Estimates, from a fitted model

# ML-estimated enthalpy of formation [eV/at.]; ML-estimated characteristic Debye temperature [kelvins]; ML-estimated polycrystalline bulk modulus [gigapascals]; ML-estimated thermal conductivity [W/(m K)]
monoclinic Ti2ZrO6 (C2/m): -3.44, 597, 171, 3.6
AuBrO: -0.10, 157, 38.5, 2.4
La2Co0.01Ni0.99O4.13: -3.02, 387, 132, 2.7
CsPb0.48Sn0.52I3: -1.05, 114, 14.7, 0.30
Sn2Cl5: -1.12, 168, 21.1, 0.68
KSb0.8Bi0.2WO6: -1.99, 338, 85, 2.5
TlCsCl4: -1.36, 108, 10.4, 0.60
FeBe2SmO5: -2.86, 566, 159, 4.6